Neural-network predictions.

BaTiSi₃Te₉ [Pc] by ML-DFT (r2SCAN) => bandgap (r2SCAN, SOC not included) 0.74 eV
Ti3Cu3Sb4 [P-3m1] by ML-r2SCAN+rVV10 => magnetic moment 0.001 Bohr magnetons per atom
nickel manganese oxide (NiMn₃O₈) [R-3m] by ML-r2SCAN+U+rVV10 => hole effective mass along the c axis 6.4 m_e
junction between ZnSe and InP on GaAs(001) by ML-HSE06+SOC => estimated E_g(first layer) 2.34 eV